{"compound": "Zn2Ti3O8", "space_group": "Pc", "method": "ML-r²SCAN", "ΔHf [eV atom⁻¹]": -2.79}
{"compound": "Ti2MoB6", "space_group": "P6/mmm", "method": "ML-r²SCAN", "ΔHf [eV atom⁻¹]": -0.85}
{"compound": "ScV(PO4)2", "space_group": "C2/m", "method": "ML-r2SCAN+U", "ΔHf [eV atom⁻¹]": -2.90}
{"compound": "Ni5PdSb2", "space_group": "I-4m2", "method": "ML-r²SCAN", "ΔHf [eV atom⁻¹]": -0.09}